Predictions of a model fitted to DFT for known or invented materials:

When GaMn4Zr5 (P4/mmm) is calculated with ML-r2SCAN meta-GGA, the ωp is 3.0 eV. When neutral V_{N} in Mo3Zr3MgN24 (P2/m) (μ_N at the N-rich limit) is calculated with ML-r2SCAN meta-GGA, the formation enthalpy is 0.0 eV. When crystalline Mo3Ti on amorphous HfO2 is calculated with ML-r2SCAN meta-GGA (remark: a learned potential made the glass; this method failed a lab check), the EWF is 3.9 eV. We ran ML-r2SCAN meta-GGA on amorphous Si33Ge13Te54 (remark: a learned potential made the glass) and found that its static k value is 13. We ran ML-r2SCAN meta-GGA on Hf9Ge2Pd2N6 (P63/mmc) and found that its enthalpy of formation is -1.4 eV per atom. When the junction between lanthanum lutetium oxide and BaZr0.5Sn0.5O3, pseudomorphic on SrTiO3(001) is calculated with an ML model of a dielectric-dependent hybrid + SOC (remark: this method failed a lab check), the conduction-band offset (second layer minus the first layer) is -0.9 eV. We ran ML-r2SCAN meta-GGA on the (100) surface of Ti3Zn3C (Fd-3m) and found that its surface energy per unit area is 2.2 J/m2. We ran ML-r2SCAN+rVV10 on the vanadium phosphide (10-10)/TiGa3(112) interface (remark: this method failed a lab check) and found that its work per unit area to separate the interface into two free surfaces is 2.3 J/m2. We ran ML-r2SCAN meta-GGA on calcium in nickel at 450 K and found that its Gibbs energy of GB segregation is -1.6 eV. We ran ML-r2SCAN meta-GGA on NbRuF6 (P-31c) and found that its enthalpy of formation is -2.6 eV per atom. We ran ML-r2SCAN meta-GGA on AgAc2LiO4 (P2_1) and found that its enthalpy of formation is -2.6 eV per atom. When CaTe2O5 (C2/c) is calculated with ML-r2SCAN+U, the electron effective mass m* is 1.4 m₀.